Estimated by a model fitted to DFT

Co(0001) on NbO(110) (niobium monoxide structure)
functional: surrogate r²SCAN+rVV10
remark: this method has passed no lab check, and failed one on pairs that react
W_sep: 3.27 J/m2

Ima2 Ca2Al2O5(010) on R-3c GaF3(01-12)
functional: surrogate r²SCAN+rVV10
W_sep: 1.79 J/m2

P-6m2 NbN(10-10) on I4/mcm Pt3Ge(211)
functional: surrogate r²SCAN+rVV10
W_sep: 2.13 J/m2

film of cubic Pd₃Sn(111) on perovskite Ti₃AlC(111)
functional: surrogate r²SCAN+rVV10
W_sep: 4.21 J/m2

film of pyrite-type PdSb₂(100) on orthorhombic Ca₂SnO₄(101)
functional: surrogate r²SCAN+rVV10
remark: this method failed a lab check: work of separation
W_sep: 0.8 J/m2

I4/mmm Hf3Te2(001) on P-43m Cu3TaSe4(100)
functional: surrogate r²SCAN+rVV10
remark: this method failed a lab check: work of separation
W_sep: 0.51 J/m2

film of cubic Fe₃O₄(100) on cubic SrS(100)
functional: surrogate r²SCAN+rVV10
remark: this method failed a lab check: work of separation
W_sep: 0.93 J/m2

film of trigonal La₂O₂S(0001) on SiO₂(110) [I4̄2d]
functional: surrogate r²SCAN+rVV10
W_sep: 2.55 J/m2

film of zinc-blende BeTe(110) on hexagonal CuScO₂(112̄0)
functional: surrogate r²SCAN+rVV10
W_sep: 0.88 J/m2

film of hcp Os(101̄1) on cubic TiN(100)
functional: surrogate r²SCAN+rVV10
W_sep: 3.01 J/m2

P4/mmm CoPt(100) on Pmmn Ag3Sn(100)
functional: surrogate r²SCAN+rVV10
W_sep: 2.99 J/m2

film of Ru(0001) on W5Si3-type W₅Si₃(101)
functional: surrogate r²SCAN+rVV10
remark: this method has passed no lab check, and failed one on pairs that react
W_sep: 5.37 J/m2

film of orthorhombic CuTe(001) on tetragonal Ca₄As₂O(001)
functional: surrogate r²SCAN+rVV10
remark: this method failed a lab check: work of separation
W_sep: 0.47 J/m2

film of cubic ScSb(100) on cubic VN(100)
functional: surrogate r²SCAN+rVV10
W_sep: 1.19 J/m2

film of Pt₃Sn(111) on Mg-terminated cubic perovskite-type KMgF₃(001)
functional: surrogate r²SCAN+rVV10
remark: this method failed a lab check: a work of adhesion's change between two substrates
W_sep: 0.5 J/m2

film of cubic TmAu(110) on cubic Li₂S(111)
functional: surrogate r²SCAN+rVV10
remark: this method failed a lab check: work of separation
W_sep: 0.8 J/m2